A fitted model's guesses for possibly hypothetical materials.

[ML-DFT (r2SCAN)] amorphous Si83Ta10Al7 oxynitride with 35% N (remark: a learned potential made the glass): estimated Eg (with band tails) = 2.56 eV